Surrogate-model predictions for real and hypothetical materials

ML-r2SCAN with HSE06's shift gives Te75S21B4 glass (remark: a learned potential made the glass; this method failed a lab check) an estimated optical gap E_opt from Tauc extrapolation of 0.58 eV.